Estimates, from a fitted model

Columns: ML-estimated melting point [kelvin]; ML-estimated Debye temperature Θ_D [kelvin]
La26Si9Ni8: 1129, 189
CeV2: 1264, 184
LiF2Br: 459, 238
Er2GeI2: 1482, 169
Cu12P4O13: 1082, 280
NdFeS3: 1504, 306
Rb3TbI6: 933, 105
Tl2PdI6: 576, 99.0
Dy3CuGeS7 [P6_3]: 1498, 296
ScBr3: 1009, 165
CrCu(NbS3)2: 1412, 327
Rb3ScFe2Cl12: 717, 182
SnIF: 576, 131
Tl3AsO3: 678, 139
TlAlBr4 [P-42c]: 491, 108
AsCl3O: 288, 164